Estimated by a model fitted to DFT

We ran ML-predicted DFT (r2SCAN) on Ti(i) migration in 3C-SiC (net charge 0) and found that its migration barrier is 2.13 eV.

We ran ML-predicted DFT (r2SCAN) on diffusion of oxygen-site tellurium via oxygen vacancies in monoclinic HfO2 (net charge 0) and found that its migration barrier is 3.32 eV.

When diffusion of zinc-site yttrium via zinc vacancies in zinc-blende ZnTe (singly negative) is calculated with ML-DFT (r2SCAN), the migration barrier is 1.52 eV.

We ran ML-estimated DFT (r2SCAN) on diffusion of oxygen-site sulfur via oxygen vacancies in garnet Y3Al5O12 (net charge 0) and found that its migration barrier is 3.6 eV.

We ran surrogate hybrid DFT (HSE06) on diffusion of zirconium-site cadmium via zirconium vacancies in monoclinic ZrO2 (net charge -6) and found that its migration barrier is 2.19 eV.

We ran surrogate DFT (r2SCAN) on S migration by the interstitial mechanism in Sc2O3 [Ia-3] (bixbyite, charge -2) and found that its migration barrier is 1.79 eV.

When Mo(i) migration in zinc-blende GaP (net charge 0) is calculated with ML-hybrid DFT (HSE06), the migration barrier is 1.31 eV.

We ran ML-DFT (r2SCAN) on Ca(i) migration in zinc-blende CdTe (doubly positive) and found that its migration barrier is 0.91 eV.